Approximate values from a learned model for real and hypothetical materials (not simulated directly)

formula; space group; method; shear modulus [GPa]
tetragonal Ba4In5Y; P4/mmm; ML-DFT (r2SCAN); 17
monoclinic CsGeP3SiSn; C2/m; ML-r²SCAN+rVV10; 13
rhombohedral Ga4P4SZn; R3m; ML-DFT (r2SCAN); 54
tetragonal Ge2LaMgMn; I-4m2; ML-DFT (r2SCAN); 52